None of the values below was calculated or measured; each is a machine-learned estimate of what the named method would yield. Some random noise has been added.

When a single Ru interstitial at the junction of Sr5Ge3 (relaxed from COD 8101451) and Si(110) (remark: an idealized interface) is treated with estimated r2SCAN, the dopant segregation energy (positive if the dopant prefers the semiconductor interior to every interface site) is -2.7 eV.
With estimated r2SCAN, the bulk-to-interface transfer energy (dopant energy at the best interface site minus that in the semiconductor) for substitutional C on the Si site at an interface site in the Cr3Si/SiGe(001) stack (remark: an idealized interface) is -1.8 eV.
Density functional theory with estimated r2SCAN puts the segregation energy (final minus initial energy as the dopant leaves the semiconductor interior for the best interface site) for a single Zn interstitial placed at the Mo (bcc)-on-Si(110) interface (remark: an idealized interface) at -2.0 eV.
According to estimated r2SCAN, the bulk-to-interface transfer energy (dopant energy at the best interface site minus that in the semiconductor) for interstitial Zn at the interface of Si(001) with an overlayer of amorphous Tb2O3 (remark: an idealized interface; a learned potential made the glass) equals -2.70 eV.
Estimated dopant segregation energy (positive if the dopant prefers the semiconductor interior to every interface site) for the Co interstitial where ErSi meets Si(110) (remark: an idealized interface) (estimated r2SCAN): -1.9 eV.
Question: For Ga on a host lattice site at the buried interface of Sr-covered Si(111) (remark: an idealized interface), what is the bulk-to-interface segregation energy in estimated r2SCAN? Answer: -1.1 eV.
At the estimated r2SCAN level, the interface segregation energy (lowest-energy interface site minus semiconductor bulk site) for the Nb_i defect at the interface of Nb3Ge (A15) on Si(111) (remark: an idealized interface) is -3.2 eV.
Entry for WGe2 (MoSi2 type) on Si(001) with one Ta atom in an interstitial position at the interface (remark: an idealized interface): estimated r2SCAN best-site segregation energy = about -2.1 eV.
When an extra Li atom between lattice sites at the junction of La (fcc) and Si(001) (remark: an idealized interface) is treated with estimated r2SCAN, the interface segregation energy is -0.3 eV.
The estimated r2SCAN segregation energy (dopant energy at the best interface site minus that inside the semiconductor) for the Ga-on-Si substitution sitting between the Hf4CuSi4 (relaxed from COD 7213544) film and the Si(001) surface (remark: an idealized interface) is about -1.0 eV.
Modelling a single Pd interstitial where YH2 (relaxed from COD 9009050) meets Si(001) (remark: an idealized interface) with estimated r2SCAN, one finds that the interfacial segregation energy is about -1.0 eV.
The estimated r2SCAN interfacial segregation energy (energy at the preferred interface site, taking the semiconductor interior as zero) for Be occupying one Si site in the interfacial region of Ir/Si(111) (remark: an idealized interface) is about -1.6 eV.
The estimated r2SCAN number for the best-site segregation energy of a substitutional C atom at the interface that Si(111) forms with LaRh3 (relaxed from COD 1539391) (remark: an idealized interface) is -1.2 eV.
We report the estimated r2SCAN energy of segregation (dopant at the optimal interface site minus dopant in the semiconductor) for a single Mn interstitial at the plane of contact between YGe and Si(110) (remark: an idealized interface) as -2.3 eV.
When interstitial Ni at the interface between W (bcc) and SiGe(001) (remark: an idealized interface) is treated with estimated r2SCAN, the minimum segregation energy (interface minus semiconductor interior, at the most favourable site) is about -2.5 eV.
Based on estimated r2SCAN, the segregation energy per atom (most stable interface position minus a position inside the semiconductor) for the Ni_i defect at the interface of Ge(110) with an overlayer of Ru2Si (remark: an idealized interface) is estimated at -2.2 eV.
For the interface segregation energy of one Bi atom in place of a host Ge atom at the plane of contact between La3Sn7 (relaxed from COD 1563210) and Ge(001) (remark: an idealized interface), estimated r2SCAN yields about -1.6 eV.
